Machine-learning estimates, not calculations

R-3m Bi4Se3(0001) on I4/mmm Rb2HgO2(101) by ML-predicted r2SCAN+rVV10 (remark: this method failed a lab check: work of separation) -> work of separation 0.2 J m-2
layered LiNbO2(0001)/rhombohedral CaSnF6(11-20) junction by ML-predicted r2SCAN+rVV10 -> work of separation 1 J m-2
tetragonal Nb21S8(100)/PbFCl-type BaHBr(001) junction by ML-predicted r2SCAN+rVV10 (remark: this method failed a lab check: work of separation) -> work of separation 0.6 J m-2
bcc K(111)/CaCu5-type YCo5(10-10) junction by ML-predicted r2SCAN+rVV10 -> work of separation 1.4 J m-2
cubic LuMg(110)/trigonal Ti6O(0001) junction by ML-predicted r2SCAN+rVV10 -> work of separation 3.2 J m-2
CrB-type TaB(111)/hexagonal Sr(0001) junction by ML-predicted r2SCAN+rVV10 -> work of separation 2.1 J m-2
tetragonal SnO2(110)/orthorhombic Ca3SiO(001) junction by ML-predicted r2SCAN+rVV10 -> work of separation 2.2 J m-2
cubic Co2MnSi(111)/hexagonal Hf(10-10) junction by ML-predicted r2SCAN+rVV10 -> work of separation 4.6 J m-2
trigonal TiSe2(0001)/hexagonal ScB2(10-11) junction by ML-predicted r2SCAN+rVV10 -> work of separation 1.2 J m-2